crystal; method; density (d) [g/cm^3]
Si0.86Sc0.14OxNy glass (N/(N+O) = 0.22); an ML model of a learned potential; 2.59